Estimates, from a fitted model

For each compound: ML-estimated formation enthalpy [eV/atom]; ML-estimated melting point [K]
Bi0.73Sb0.27 (R-3m): -0.01, 623
VCu2: 0.06, 1353
BiFeSe3: -0.34, 1016
NaH3Cl4: -1.06, 300
Ba2SO3: -2.67, 1599
LaTiV3O11: -2.83, 1399
Tl(AgSe)2: -0.18, 823
Zn3In4O9: -1.85, 1990
NbO7Tb3: -3.63, 2319
Rb2O5: -0.81, 618
Mg2Pd: -0.51, 1085
Ti0.8Si0.2H1.5: -0.50, 1348
InW3: 0.19, 2306
Al3H3N2O9: -1.86, 843
Hf5Bi3: -0.41, 1873
CuSeO4: -0.82, 854
Ag2ZrO3: -1.91, 1489
V6Ga31: -0.14, 796
HoI5Br2: -0.96, 624
Na2FeSi3S8: -0.99, 1021
FeTa7O19: -2.94, 1894
Cs4CdCl6: -2.08, 872
Y5Sn2Ge3F35: -3.42, 900
Na3TeNO3: -1.27, 940
Tl2S3: -0.24, 663
NbGeRu: -0.50, 1910
CsCu3Se2: -0.55, 1084
Cu0.9Ni2.1Pd0.02N (Pm-3m): 0.01, 1198
NbNi0.097C0.873: -0.63, 2667
Ag3NbO4: -1.32, 1162
LaPd2: -0.85, 1627
Yb10WO18: -3.58, 2483